Machine-learning estimates, not calculations

Pmmn Ag3Sn(100) on Pna21 ZnSiN2(120) | ML-predicted r2SCAN+rVV10 (remark: this method failed a lab check: work of separation) | interfacial work of separation 1.53 J/m2
film of TiTe2(0001) on Ir(100) | ML-predicted r2SCAN+rVV10 | interfacial work of separation 1.89 J/m2
film of Ca2Ge(001) on BaGeF6(01-12) | ML-predicted r2SCAN+rVV10 | interfacial work of separation 1.34 J/m2
TiSi2(010) (C54 structure)/Zr(0001) interface | ML-predicted r2SCAN+rVV10 (remark: this method has passed no lab check, and failed one on pairs that react) | interfacial work of separation 3.74 J/m2
Pm-3m PdCu3(110) on Pm-3m HoTl(111) | ML-predicted r2SCAN+rVV10 | interfacial work of separation 3.06 J/m2
Pm-3m YPd3(111) on Cmcm Hf3AlN(001) | ML-predicted r2SCAN+rVV10 | interfacial work of separation 3.29 J/m2
film of Ti5Se4(100) on BaHI(001) | ML-predicted r2SCAN+rVV10 (remark: this method failed a lab check: work of separation) | interfacial work of separation 0.2 J/m2
film of MnO2(101) on OsSb2(010) | ML-predicted r2SCAN+rVV10 | interfacial work of separation 1.32 J/m2
film of Sb(0001) on BP(111)B | ML-predicted r2SCAN+rVV10 (remark: this method failed a lab check: work of separation) | interfacial work of separation 0.63 J/m2
Pnma CaH2(011) on P-3m1 Sm2O2Se(01-11) | ML-predicted r2SCAN+rVV10 | interfacial work of separation 0.97 J/m2
BeAl2O4(101) (olivine structure)/Sr(111) interface | ML-predicted r2SCAN+rVV10 (remark: this method failed a lab check: a work of adhesion's change between two substrates) | interfacial work of separation 1.36 J/m2
film of SrHg(100) on AgBr(100) | ML-predicted r2SCAN+rVV10 (remark: this method failed a lab check: work of separation) | interfacial work of separation 1.45 J/m2